A fitted model's guesses (not first-principles results):

| compound | symmetry | system | method | remark | result |
|---|---|---|---|---|---|
| amorphous Al2O3 covered by Al3Cu, interfacial oxygen 7 nm⁻² | - | - | ML-r²SCAN | a learned potential made the glass | ideal work of separation with unrelaxed surfaces 2.99 J m-2 |
| tetragonal NbPd3(001)/hexagonal CuAlO2(10-10) Schottky contact | - | - | ML-r²SCAN+rVV10 with HSE06 band edges | this method failed a lab check | Schottky barrier to the conduction band 1.42 eV |
| SnGeSe2 | I41/amd | - | ML-HSEsol | - | predicted energy band gap 0.07 eV |
| YB12 in contact with AlGaAs2(110) | - | - | ML-r²SCAN with HSE06 band edges | this method failed a lab check | Schottky barrier to the conduction band 0.68 eV |
| CuMg2InTe4 | I-42m | iron-on-indium substitution | ML-r²SCAN+rVV10 with HSE06 band edges | further charges may be stable | (0/-) charge transition level above the VBM 0.88 eV |
| Ni3Ge in contact with ZnO(10-10) | - | - | ML-r²SCAN | - | γ_int 1.54 J m-2 |
| a-SiO2/a-HfO2 heterostructure with a ternary oxide interlayer of 50 cation% Ca and 50 cation% Dy | - | - | ML-r²SCAN | a learned potential made the glass; this method failed a lab check; the HfO2 is largely crystalline | threshold voltage shift -0.663 V |
| In3Ga8AgIr8 | R3m | - | ML-r²SCAN | - | plasma energy 3.94 eV |
| titanium containing dissolved vanadium at 400 kelvin | - | - | ML-r²SCAN | - | free energy of grain boundary segregation -0.23 eV |
| Ra3Ti2O7 | I4/mmm | - | ML-r²SCAN0 | without LO-TO splitting | ω_max(Γ) 598 cm^-1 |
| Tl2AgAl3Ge3O12 | P6_3 | - | ML-r²SCAN | - | clamped-ion permittivity ε_∞ computed with the r2SCAN functional 3.09 |
| Zn0.5625Mg0.4375S0.8125Te0.1875/In0.25Al0.25Ga0.5As0.4375Sb0.5625, pseudomorphic on Zn0.75Cd0.25Se(001) | - | - | ML-HSE06 + SOC | this method failed a lab check | ΔE_c (second layer relative to the first layer) -0.08 eV |